A fitted model's guesses:

Calculations on SrAg<sub>2</sub>MgV<sub>2</sub>O<sub>8</sub>(10-10) surface in P-3 (from the bulk band edges) with ML-HSE06 yield an ionization energy of 7.69 eV.
With ML-HSE06, we obtain for the (001) surface of AgCu3Ga4Te8 in P1 (from the bulk band edges) an ionization energy of 5.03 eV.